Throughout this document, values are a machine-learned model's estimates of what the named functional would produce, not calculations or measurements. Some random noise has been added.

Entry for an extra Ag atom between lattice sites directly beside substitutional F on the Se site in WSe2 (P63/mmc): ML-HSE06 neutral binding energy (referenced to the two isolated neutral defects, positive if pairing is favoured) = 1.02 eV.
With ML-HSE06, the neutral binding energy (referenced to the two isolated neutral defects, positive if pairing is favoured) for one F atom in place of a host O atom with substitutional Zn on the Cu site as its nearest neighbour in Cu2O is 2.13 eV.
For an interface between Pd2Ge and SiGe(001) containing As on the Si sublattice (remark: an idealized interface), the segregation energy (minimum dopant energy over interface sites minus its energy within the semiconductor) expected from ML-r2SCAN is -0.79 eV.
The ML-r2SCAN data give the interfacial segregation energy for N occupying one Ge site at the Ge(001) face beneath a layer of NiSi (remark: an idealized interface) as about -1.8 eV.
Method: ML-HSE06; property: pair dissociation energy (energy needed to split the neutral pair into isolated neutral defects); structure: a complex of an interstitial W atom and the Bi_Sn substitutional defect at nearest-neighbour separation in SnO2; value: about 1.2 eV.
Density functional theory with ML-r2SCAN puts the interfacial dopant segregation energy for Ga on the Si sublattice at the interface of Si(001) with an overlayer of RhGe (remark: an idealized interface) at -0.51 eV.
The ML-HSE06 result for the pair binding strength (energy by which the neutral pair lies below its separate neutral constituents) of substitutional As on the P site next to substitutional Se on the P site in zinc-blende GaP is 0.5 eV.
With the ML-r2SCAN functional, the interface segregation energy (lowest-energy interface site minus semiconductor bulk site) for an extra Al atom between lattice sites at the junction of Ti2AlN and Si(110) (remark: an idealized interface) works out to about -2.8 eV.
[ML-r2SCAN] The work of separation (relaxed separated slabs minus the joined interface, per unit area, with the impurity on its preferred side) for the Co(0001)/CeO2(111) (fluorite structure) stack with F at a dose of 1.2e15 cm^-2 between the layers (remark: not checked against measurements) is 0.7 J/m².
[ML-HSE06] The total binding energy (neutral cluster relative to all its separate neutral parts, positive if bound) for a vacant site bordered by one As and three Se in substitutional positions in germanium is 8.12 eV.
The table lists the ML-HSE06 binding energy (neutral pair relative to its separate neutral parts, positive if bound) for one Na atom in an interstitial position in the first coordination shell of the Nb_i defect in α-quartz SiO2 as 0.3 eV.
Within the ML-HSE06 approximation, the defect-pair binding energy (all species neutral, positive for attraction) for the Cl_O substitutional defect and a single Sc interstitial in adjacent positions in the rutile SnO2 lattice takes the value about -0.60 eV.
With exchange and correlation described by ML-r2SCAN+rVV10, the relaxed adhesion energy (work per area to split the interface, minimized over which surface keeps the impurity) for Cr(110) on lithium niobate-type LiTaO3(10-10) with S at 0.50 monolayer coverage between them (remark: this method failed a lab check: a work of adhesion's change between two substrates) is 0.45 J/m².
Based on ML-HSE06, the neutral-pair binding energy (positive when the pair is more stable than its separate neutral parts) for the Li_Zr substitutional defect next to one S atom in an interstitial position in ZrSiO4 is estimated at about 6.3 eV.
